Estimates for ideal, clean interfaces

crystal  theory  remark  ideal work of separation [J m-2]
delafossite PtCoO2(0001)/tetragonal Ta2Ni(101) stack  ML-predicted r²SCAN+rVV10  -  6.83
hexagonal TaB2(10-12)/tetragonal ZnP2(001) stack  ML-predicted r²SCAN+rVV10  this method failed a lab check: work of separation  1.99
hexagonal CdSe(11-20)/rhombohedral RbErO2(10-14) stack  ML-predicted r²SCAN+rVV10  -  0.62
cubic Ir3Ge7(110)/monoclinic BaBiO3(111) stack  ML-predicted r²SCAN+rVV10  this method failed a lab check: work of separation  2.14
cubic ScAl3(110)/cubic LaPb3(110) stack  ML-predicted r²SCAN+rVV10  -  1.65
Pm-3m CuAu3(111) on P6/mmm NdGa2(0001)  ML-predicted r²SCAN+rVV10  -  2.7
rhombohedral Ti2O3(11-20)/hexagonal Hf2S(0001) stack  ML-predicted r²SCAN+rVV10  -  2.91
tetragonal FePd(101)/orthorhombic IrSi(011) stack  ML-predicted r²SCAN+rVV10  -  3.15
Cmcm ScSi(001) on Pnma Li3PO4(100)  ML-predicted r²SCAN+rVV10  this method failed a lab check: work of separation  1.06
orthorhombic ScGe(111)/cubic AuZn(110) stack  ML-predicted r²SCAN+rVV10  -  2.05
face-centered cubic Ag(110)/kesterite Cu2ZnGeTe4(001) stack  ML-predicted r²SCAN+rVV10  this method failed a lab check: work of separation  1.37
bcc K(100)/monoclinic NbTe2(20-1) stack  ML-predicted r²SCAN+rVV10  -  0.93
Fm-3m Pt(100) on Fd-3m SrPd2(111)  ML-predicted r²SCAN+rVV10  -  3.04
tetragonal NbAs(001)/hexagonal YCu5(0001) stack  ML-predicted r²SCAN+rVV10  -  3.37
I-42m Cu2ZnGeS4(110) on C2221 Y3TaO7(100)  ML-predicted r²SCAN+rVV10  -  0.82
orthorhombic Ru5Si3(100)/γ′-Cu3Al(001) stack  ML-predicted r²SCAN+rVV10  -  3.81
trigonal Ag2F(01-11)/TiSi2-type RuAl2(101) stack  ML-predicted r²SCAN+rVV10  this method failed a lab check: work of separation  2.32
hexagonal Re(0001)/hexagonal V2AlC(0001) stack  ML-predicted r²SCAN+rVV10  -  5.88
α-V3S(110)/cubic RuAl(100) stack  ML-predicted r²SCAN+rVV10  -  4.7
monoclinic Ir4Si5(100)/hexagonal Pm(0001) stack  ML-predicted r²SCAN+rVV10  -  3.48
cubic FeCo(110)/hexagonal BaAg5(0001) stack  ML-predicted r²SCAN+rVV10  -  2.43
cubic PtSn2(111)/B2 HoRh(111) stack  ML-predicted r²SCAN+rVV10  -  2.91
hexagonal Hf5Al3N(10-10)/cubic CdTe(110) stack  ML-predicted r²SCAN+rVV10  this method failed a lab check: work of separation  1.46
trigonal SiTe2(0001)/tetragonal Ta2B(101) stack  ML-predicted r²SCAN+rVV10  -  2.88
P42/mnm TaO2(101) on Fm-3m Pt(111)  ML-predicted r²SCAN+rVV10  -  4.15
P-421m BaS3(100) on I4/mmm Ba2ZnN2(101)  ML-predicted r²SCAN+rVV10  -  0.7
antiperovskite Ti3AlC(111)/cubic Si(111) stack  ML-predicted r²SCAN+rVV10  this method failed a lab check: work of separation  3.5
fcc Co(111)/cubic CsPbBr3(100) stack  ML-predicted r²SCAN+rVV10  this method failed a lab check: work of separation  1.09
tetragonal CoPt(001)/orthorhombic Cd2GeAs4(001) stack  ML-predicted r²SCAN+rVV10  this method failed a lab check: work of separation  2.27
tetragonal Hf2Si(101)/orthorhombic ZrPtGe(001) stack  ML-predicted r²SCAN+rVV10  -  3.98
NaCl-type LuN(100)/cubic GaN(110) stack  ML-predicted r²SCAN+rVV10  -  1.14
hexagonal C(0001)/hexagonal NbSe2(0001) stack  ML-predicted r²SCAN+rVV10  -  0.33